Surrogate-model predictions

Calculations on CuAu (101) in contact with anti-rutile-structured Ti2N (101) with ML-estimated r²SCAN+rVV10 (remark: this method has passed no lab check, and failed one on pairs that react) yield a work of separation of 2.79 J/m².
Calculations on the HfGe2 (010)/SiTe2 (0001) interface with ML-estimated r²SCAN+rVV10 yield a work of separation of 1.76 J/m².
Calculations on Pmn21 Ag3AsS4(010) on F-43m AlP(111)B with ML-estimated r²SCAN+rVV10 yield a work of separation of 1.59 J/m².
With ML-estimated r²SCAN+rVV10, we obtain for Pm-3m ScAl3(100) on P6/mmm LaCu2(10-11) a work of separation of 2.55 J/m².
With ML-estimated r²SCAN+rVV10, we obtain for C2/m TaTe2(20-1) on Pmmn Ag3Sn(001) a work of separation of 0.72 J/m².
Calculations on the NbGa3 (101)/BaSrTi2O6 (110) [perovskite (100)] interface with ML-estimated r²SCAN+rVV10 (remark: this method failed a lab check: work of separation) yield a work of separation of 1.38 J/m².
Calculations on the RbLaO2 (10-14)/t-ZrO2 (100) interface with ML-estimated r²SCAN+rVV10 yield a work of separation of 1.56 J/m².
Calculations on the LaRhO3 (110)/MoSe2 (0001) interface with ML-estimated r²SCAN+rVV10 yield a work of separation of 0.75 J/m².